nickel manganese iron oxide (NiMnFe2O6) in R3, No. 146, (0001) face | ML-r2SCAN+U | specific surface energy: 1.2 J/m²